Neural-network predictions for real and hypothetical materials:

ML-r2SCAN+rVV10 with HSE06 band edges run on GeB2Te (space group I-42d), germanium-on-boron antisite defect (Ge_B), at the allowed chemical potentials that minimize its formation energy (remark: further charges may be stable) finished: formation energy ΔE_f with the Fermi level at the center of the bandgap = 1.89 eV
ML-r2SCAN with HSE06 band edges run on Bi4V2O11 (space group P-1), Te on Bi's site, in the growth that favours it most (remark: further charges may be stable) finished: formation energy ΔE_f with the Fermi level at the center of the bandgap = 0.09 eV
ML-r2SCAN with HSE06 band edges run on Ca2(Se2O5)(SeO3) (space group P-1), Br on O's site, in the growth that favours it most (remark: further charges may be stable) finished: formation energy ΔE_f with the Fermi level at the center of the bandgap = 2.10 eV
an ML model of the study of a defect (r2SCAN+rVV10, against HSE06's band edges) run on Rb2PtI4 (space group I4/mmm), interstitial Se (remark: further charges may be stable) finished: defect formation energy at mid-gap under the most favorable growth conditions = 1.45 eV